{"compound": "orthorhombic K3NbO2S2", "space_group": "Fmm2", "system": "(111)-oriented surface", "method": "ML-DFT (r2SCAN)", "surface energy [J/m2]": 0.3}
{"compound": "orthorhombic AgB3O5", "space_group": "Pna2_1", "system": "(201)-oriented surface", "method": "ML-DFT (r2SCAN)", "surface energy [J/m2]": 0.9}
{"compound": "orthorhombic TiAsTe4", "space_group": "Cmc2_1", "system": "(010)-oriented surface", "method": "ML-DFT (r2SCAN)", "surface energy [J/m2]": 0.1}
{"compound": "GdScO3", "space_group": "Pnma", "system": "(001) surface", "method": "ML-r²SCAN+U", "surface energy [J/m2]": 1.5}
{"compound": "Al3AuO", "space_group": "Pm-3m", "system": "(211) surface", "method": "ML-DFT-PBEsol", "surface energy [J/m2]": 1.0}
{"compound": "FeRu4Si", "space_group": "P-6m2", "system": "(10-10) surface", "method": "ML-DFT (r2SCAN)", "surface energy [J/m2]": 2.4}
{"compound": "orthorhombic Cs2AuBi", "space_group": "Cmcm", "system": "(011)-oriented surface", "method": "ML-DFT (r2SCAN)", "surface energy [J/m2]": 0.2}
{"compound": "monoclinic K2Ru3O8", "space_group": "C2/m", "system": "(131)-oriented surface", "method": "ML-DFT (r2SCAN)", "surface energy [J/m2]": 0.6}